FeMg3Mo (space group C2/m) / ML-r²SCAN / maximum Drude plasma frequency 2.8 eV
B8Co2HfV (space group P6mm) / ML-r²SCAN / maximum magnetic moment on an individual atom 0.8 μB
CaI6Na2Ni (space group P21/c) / ML-r²SCAN+U / electron effective mass for density of states calculations 11 m0
Al11NO15 (space group P1), at 300 K / ML-r²SCAN / thermal-conductivity-weighted median phonon group velocity 6.2 km/s
Ag3PtSc (space group P21/m) / ML-r²SCAN / resistivity–mean free path product along the best axis 14 ×10⁻¹⁶ Ω m²
hexagonal Re(10-10) contact on rhombohedral BaTiO3(11-20) / ML-r²SCAN+rVV10 with HSE06 band edges (remark: this method failed a lab check) / ΦBp 3.4 eV
LiGeSiP3 (space group Cm) / ML-r²SCAN / minimum phonon thermal conductivity 1.1 W/(m K)
Pd2InGa3 (space group C2/c) / ML-r²SCAN / interband contribution to ε2 at 1.25 eV 40
O4S4Y4Zr (space group C2/m), (010) face / ML-r²SCAN / filled surface-state level above Ev 0.6 eV
Co2O5V (space group Cc) / ML-r²SCAN+U / universal anisotropy index (5G_V/GR + KV/KR − 6) 0.25
Br6KLaMg (space group P-31c) / ML-r²SCAN+rVV10 shifted to the HSE06 gap / maximum theoretical PV efficiency for a 0.5-micrometer-thick absorber (direct absorption only) 0 %
Cr2Cu3Mn4Ni3Te10 (space group C2/m) / ML-r²SCAN / magnitude of the spin polarization at the Fermi level 23 %